{"compound": "NbPd/ZrO2 gate stack", "method": "ML-r2SCAN", "remark": "a learned potential made the glass", "unrelaxed work of separation [J/m²]": 2.46}
{"compound": "MoTa on amorphous ZrO2", "method": "ML-r2SCAN", "remark": "a learned potential made the glass", "unrelaxed work of separation [J/m²]": 3.28}
{"compound": "Pd/HfO2 gate stack", "method": "ML-r2SCAN", "remark": "a learned potential made the glass", "unrelaxed work of separation [J/m²]": 1.27}
{"compound": "crystalline TiCd/Al2O3 gate stack, with 2 interfacial O atoms per nm²", "method": "ML-r2SCAN", "remark": "a learned potential made the glass", "unrelaxed work of separation [J/m²]": 2.52}
{"compound": "crystalline CoCu/ZrO2 gate stack", "method": "ML-r2SCAN", "remark": "a learned potential made the glass", "unrelaxed work of separation [J/m²]": 1.20}
{"compound": "largely disordered Ca3Ir/Al2O3 gate stack, with 4.5 interfacial O atoms per nm²", "method": "ML-r2SCAN", "remark": "a learned potential made the glass", "unrelaxed work of separation [J/m²]": 2.71}
{"compound": "RhSb/HfO2 gate stack, with 4.5 interfacial O atoms per nm²", "method": "ML-r2SCAN", "remark": "a learned potential made the glass", "unrelaxed work of separation [J/m²]": 2.05}
{"compound": "Mo3Re/Al2O3 gate stack", "method": "ML-r2SCAN", "remark": "a learned potential made the glass", "unrelaxed work of separation [J/m²]": 2.36}
{"compound": "ScW/Al2O3 gate stack", "method": "ML-r2SCAN", "remark": "a learned potential made the glass", "unrelaxed work of separation [J/m²]": 3.77}
{"compound": "crystalline TaW on amorphous ZrO2", "method": "ML-r2SCAN", "remark": "a learned potential made the glass", "unrelaxed work of separation [J/m²]": 3.58}
{"compound": "crystalline Ti3ZrN4/HfSiO4 gate stack", "method": "ML-r2SCAN", "remark": "a learned potential made the glass", "unrelaxed work of separation [J/m²]": 1.14}
{"compound": "crystalline Y3ZrN4 on amorphous ZrO2 with 7 O/nm² between them", "method": "ML-r2SCAN", "remark": "a learned potential made the glass", "unrelaxed work of separation [J/m²]": 3.65}
{"compound": "largely disordered Tc3Sr on amorphous ZrO2", "method": "ML-r2SCAN", "remark": "a learned potential made the glass", "unrelaxed work of separation [J/m²]": 3.67}
{"compound": "Tl3Co/HfO2 gate stack", "method": "ML-r2SCAN", "remark": "a learned potential made the glass", "unrelaxed work of separation [J/m²]": 0.35}
{"compound": "Cu/HfSiO4 gate stack", "method": "ML-r2SCAN", "remark": "a learned potential made the glass", "unrelaxed work of separation [J/m²]": 0.69}
{"compound": "CrAg/SiO2 gate stack", "method": "ML-r2SCAN", "remark": "a learned potential made the glass", "unrelaxed work of separation [J/m²]": 0.25}